Approximate values: calculated results with some random noise added.

Approximate DFT-r2SCAN puts the upper bound on the 3D migration barrier for Ni hopping between interstitial positions in orthorhombic HfO2 (hafnium oxide) (Pca21, orthorhombic, polar orthorhombic, neutral) at about 2.08 eV.
Density functional theory with approximate DFT-r2SCAN puts the upper bound on the 3D migration barrier for C hopping between interstitial positions in ZnO (zinc oxide) (+2 charge state) at 1.24 eV.
Modelling diffusion of the Si_Hf-V_Hf complex in monoclinic HfO2 (hafnium oxide) (P21/c, monoclinic, monoclinic, -4 charge state) with approximate DFT-r2SCAN, one finds that the upper bound on the 3D migration barrier is 5.0 eV.
Approximate DFT-r2SCAN puts the upper bound on the 3D migration barrier for diffusion of the O_N-V_N complex in AlN (aluminum nitride) (+2 charge state) (remark: The guest and the vacancy have formal charges of one sign, so they may repel, and be kept together only by the definition) at 4.90 eV.
If approximate DFT-r2SCAN is used for vanadium hopping between interstitial positions in tetragonal ordered In0.5Ga0.5As (P-4m2, tetragonal, ordered zinc-blende, +2 charge state, unpaired electrons: 3), the resulting upper bound on the 3D migration barrier is 1.32 eV.
According to approximate DFT-r2SCAN, the upper bound on the 3D migration barrier for H hopping between interstitial positions in tetragonal ZrSiO4 (I41/amd, tetragonal, zircon-type, +1 charge state) equals about 0.93 eV.
